Rough figures, taken from calculations and perturbed at random

When Cu migration by the vacancy mechanism in Co (P63/mmc) (hcp, on Co's site, paired with a vacancy of Co) is calculated with approximate r2SCAN, the migration barrier (in all three dimensions) is 0.88 eV. When the 0 state of interstitial Pd in GaP (zinc-blende) is calculated with approximate r2SCAN, the migration barrier (in all three dimensions) is 0.07 eV. When interstitial Ge diffusion in MoS2 (P63/mmc) (bulk 2H, charge +2) is calculated with approximate HSE06 (remark: r2SCAN's barrier changed by -0.16 eV from the smaller supercell to the larger, so it may not be converged in the cell's size), the migration enthalpy (within the (0 0 1) plane) is 1.2 eV.